Learned estimates of DFT results for real and hypothetical materials (not calculations):

IrSbTe (space group No. 198), interstitial Li atom by ML-r2SCAN with HSE06 band edges (remark: further charges may be stable) -> transition level below conduction band (+1/0) 0.01 eV
RbAsBrF3 (space group No. 2), F-site vacancy by ML-DD-RSH-CAM (remark: further charges may be stable) -> transition level below conduction band (+1/0) 3.66 eV
InAlN2 (space group No. 26), C at the N position by ML-HSE06 hybrid DFT (remark: further charges may be stable) -> transition level below conduction band (+1/0) 1.95 eV
In7GaSb8 (space group F-43m), Sb vacancy by ML-r2SCAN+rVV10 with HSE06 band edges (remark: further charges may be stable) -> transition level below conduction band (+1/0) 0.02 eV
hafnium trisulfide (space group No. 63), P at the S position by ML-HSE06 hybrid DFT (remark: further charges may be stable) -> transition level below conduction band (+1/0) 1.07 eV
Mg2TaN3 (space group No. 12), Ca at the Mg position by ML-HSE06 hybrid DFT (remark: further charges may be stable) -> transition level below conduction band (+1/0) 2.16 eV
Mg2SnSiAs4 (space group No. 82), P at the Si position by ML-r2SCAN+rVV10 with HSE06 band edges (remark: further charges may be stable) -> transition level below conduction band (+1/0) 0.40 eV
MgZn3O4 (space group No. 8), Fe at the Mg position by ML-HSE06 hybrid DFT (remark: further charges may be stable) -> transition level below conduction band (+1/0) 0.55 eV
lithium metaborate (space group No. 122), Si at the B position by ML-r2SCAN with HSE06 band edges (remark: further charges may be stable) -> transition level below conduction band (+1/0) 1.78 eV
CsTmS2 (space group No. 166), P at the S position by ML-r2SCAN+rVV10 with HSE06 band edges (remark: further charges may be stable; 4f levels left out) -> transition level below conduction band (+1/0) 2.10 eV
Mg3Zn3Te2O4 (space group No. 2), Al at the Mg position by ML-r2SCAN+rVV10 with HSE06 band edges (remark: further charges may be stable) -> transition level below conduction band (+1/0) 0.09 eV
RbScS2 (space group No. 156), Rb interstitial by ML-r2SCAN with HSE06 band edges (remark: further charges may be stable) -> transition level below conduction band (+1/0) 0.00 eV
CdHg7Se8 (space group No. 216), Ho at the Hg position by ML-HSE06 hybrid DFT (remark: further charges may be stable; 4f levels left out) -> transition level below conduction band (+1/0) 0.00 eV
In2Ti2O7 (space group No. 12), interstitial H atom by ML-HSE06 hybrid DFT (remark: further charges may be stable) -> transition level below conduction band (+1/0) 0.83 eV
HgZn2Te3 (space group No. 36), interstitial Li atom by ML-HSE06 hybrid DFT (remark: further charges may be stable) -> transition level below conduction band (+1/0) 0.01 eV
high-barium disilicate, P at the Si position by ML-r2SCAN with HSE06 band edges (remark: further charges may be stable) -> transition level below conduction band (+1/0) 1.33 eV